Machine-learning estimates, not calculations

| Compound | Method | Remark | Work of separation [J/m²] |
|---|---|---|---|
| La<sub>2</sub>BiO<sub>2</sub> (101) [I4/mmm] on top of BaCl<sub>2</sub> (001) [Pnma] | ML-predicted r2SCAN+rVV10 | this method failed a lab check: work of separation | 0.63 |
| Hf<sub>5</sub>Te<sub>4</sub> (110) [I4/m] on top of Tb<sub>2</sub>O<sub>2</sub>Te (102) [I4/mmm] | ML-predicted r2SCAN+rVV10 | this method failed a lab check: work of separation | 1.14 |